A fitted model's guesses for real and hypothetical materials

Pd(111)–Ga-ended Ti₂GaC(0001) (211 MAX type) interface by ML-r2SCAN+rVV10 (remark: this method failed a lab check) → separation work 4.15 J/m²
TiAl(101) on B-ended YB2(0001) (aluminium diboride structure) by ML-r2SCAN+rVV10 (remark: this method failed a lab check) → separation work 5.65 J/m²
Ir(111)–NbN(001) (rock salt type) interface by ML-r2SCAN+rVV10 (remark: this method failed a lab check) → separation work 3.60 J/m²
Co(0001)–HfO₂(210) (polar orthorhombic hafnia structure) interface by ML-r2SCAN+rVV10 (remark: this method failed a lab check) → separation work 1.45 J/m²
Ni(001)–B-ended ScB₂(11−21) (aluminium diboride type) interface by ML-r2SCAN+rVV10 (remark: this method failed a lab check) → separation work 4.89 J/m²
Pb(111)–Hf-ended SrHfO₃(010) (orthorhombic perovskite type) interface by ML-r2SCAN+rVV10 (remark: this method failed a lab check) → separation work 0.59 J/m²
K(110)–PbWO₄(101) (scheelite type) interface by ML-r2SCAN+rVV10 (remark: this method failed a lab check) → separation work 0.58 J/m²
Ga(010)–LiF(110) (rock salt type) interface by ML-r2SCAN+rVV10 (remark: this method failed a lab check) → separation work 0.35 J/m²
Pd(001)–V₂C(110) (ζ-Fe2N type) interface by ML-r2SCAN+rVV10 (remark: this method failed a lab check) → separation work 4.61 J/m²
V(110) on CaTiO3(001) (orthorhombic perovskite structure) by ML-r2SCAN+rVV10 (remark: this method failed a lab check) → separation work 2.68 J/m²
Sr(111) on Ta2O5(110) (B-type pentoxide structure) by ML-r2SCAN+rVV10 (remark: this method failed a lab check) → separation work 1.87 J/m²
Mo(110)–NaF(001) (rock salt type) interface by ML-r2SCAN+rVV10 (remark: this method failed a lab check) → separation work 0.41 J/m²